crystal	symmetry	case	functional	remark	result
C14H16N2O4	Pc	B on C's site, in the growth that favours it most	ML-r2SCAN with HSE06 band edges	further charges may be stable	energy of defect formation with the Fermi level at the gap centre 2.48 eV
monoclinic magnesium niobium nitride Mg2NbN3	C2/c, #15	S_N, in the growth that favours it most	ML-r2SCAN with HSE06 band edges	further charges may be stable	energy of defect formation with the Fermi level at the gap centre 1.88 eV
monoclinic RaCaPN	Pc, #7	V_Ra, in the growth that favours it most	ML-r2SCAN+rVV10 with HSE06 band edges	further charges may be stable	energy of defect formation with the Fermi level at the gap centre 2.24 eV
monoclinic Ag2Al2Se3S	C2, #5	V_S, in the growth that favours it most	ML-r2SCAN+rVV10 with HSE06 band edges	further charges may be stable	energy of defect formation with the Fermi level at the gap centre 1.86 eV
InSiSe3	P-31m	Ge on Se's site, in the growth that favours it most	ML-r2SCAN+rVV10 with HSE06 band edges	further charges may be stable	energy of defect formation with the Fermi level at the gap centre 1.70 eV
Zn4SSe3	R3m	Co on Zn's site, in the growth that favours it most	ML-r2SCAN+rVV10 with HSE06 band edges	further charges may be stable	energy of defect formation with the Fermi level at the gap centre 0.12 eV
monoclinic SrMgP3O2N5	P21/c, #14	Co_Mg, in the growth that favours it most	ML-r2SCAN with HSE06 band edges	further charges may be stable	energy of defect formation with the Fermi level at the gap centre 1.25 eV
BaHf(BO3)2	R-3c	Tb on Hf's site, in the growth that favours it most	ML-r2SCAN with HSE06 band edges	further charges may be stable	energy of defect formation with the Fermi level at the gap centre -0.50 eV
monoclinic cesium niobium sulfide CsNbS6	Cc, #9	Nb_Cs, in the growth that favours it most	ML-r2SCAN with HSE06 band edges	further charges may be stable	energy of defect formation with the Fermi level at the gap centre 3.20 eV
tetragonal cadmium arsenide CdAs2	I4122, #98	Po_As, in the growth that favours it most	ML-r2SCAN+rVV10 with HSE06 band edges	further charges may be stable	energy of defect formation with the Fermi level at the gap centre 0.79 eV
tetragonal barium magnesium zinc telluride BaMg16Zn15Te32	I-42m, #121	Ce_Zn, in the growth that favours it most	ML-r2SCAN with HSE06 band edges	further charges may be stable	energy of defect formation with the Fermi level at the gap centre 1.52 eV
monoclinic Cu2CdSiSeS3	Cm, #8	Mg_Si, in the growth that favours it most	ML-r2SCAN with HSE06 band edges	further charges may be stable	energy of defect formation with the Fermi level at the gap centre 1.64 eV
BaP2	P21/c	Ge on P's site, in the growth that favours it most	ML-r2SCAN with HSE06 band edges	further charges may be stable	energy of defect formation with the Fermi level at the gap centre 0.91 eV
tetragonal calcium zinc nitride Ca2ZnN2	I4/mmm, #139	Eu_Ca, in the growth that favours it most	ML-r2SCAN with HSE06 band edges	further charges may be stable	energy of defect formation with the Fermi level at the gap centre 0.04 eV
monoclinic Sc2GeO5	Cc, #9	Zn_i	an ML model of the study of a defect (r2SCAN, against HSE06's band edges)	further charges may be stable	formation energy of the defect with the Fermi level at mid-gap, under growth conditions that favour it 2.09 eV
orthorhombic MgVSiO4	Cmcm, #63	Vac_Mg, in the growth that favours it most	ML-r2SCAN with HSE06 band edges	further charges may be stable	energy of defect formation with the Fermi level at the gap centre 0.10 eV
orthorhombic scandium tungsten oxide Sc2W3O12	Pbcn, #60	Mg_Sc, in the growth that favours it most	ML-r2SCAN with HSE06 band edges	further charges may be stable	energy of defect formation with the Fermi level at the gap centre 0.60 eV
orthorhombic strontium hafnium sulfide SrHfS3	Pnma, #62	Li_Sr, in the growth that favours it most	ML-r2SCAN with HSE06 band edges	further charges may be stable	energy of defect formation with the Fermi level at the gap centre 0.78 eV
cubic beryllium telluride BeTe	F-43m, #216	Se_i	an ML model of the study of a defect (r2SCAN+rVV10, against HSE06's band edges)	further charges may be stable	formation energy of the defect with the Fermi level at mid-gap, under growth conditions that favour it 3.64 eV
monoclinic Cd2InSi2Ag2Au3Se10	C2/c, #15	V_Se, in the growth that favours it most	ML-r2SCAN with HSE06 band edges	further charges may be stable	energy of defect formation with the Fermi level at the gap centre 1.44 eV
MoO3	P21/c	As on Mo's site	an ML model of the study of a defect (r2SCAN, against HSE06's band edges)	further charges may be stable	formation energy of the defect with the Fermi level at mid-gap, under growth conditions that favour it 2.14 eV
hexagonal tungsten selenide WSe2	P63/mmc, #194	W-site vanadium	an ML model of the study of a defect (r2SCAN+rVV10, against HSE06's band edges)	further charges may be stable	formation energy of the defect with the Fermi level at mid-gap, under growth conditions that favour it -0.19 eV
cubic tin sulfide SnS2	Fd-3m, #227	H_i	an ML model of the study of a defect (r2SCAN, against HSE06's band edges)	further charges may be stable	formation energy of the defect with the Fermi level at mid-gap, under growth conditions that favour it 0.44 eV
monoclinic CsTeSe3	P21/c, #14	V_Se, in the growth that favours it most	ML-r2SCAN with HSE06 band edges	further charges may be stable	energy of defect formation with the Fermi level at the gap centre 0.37 eV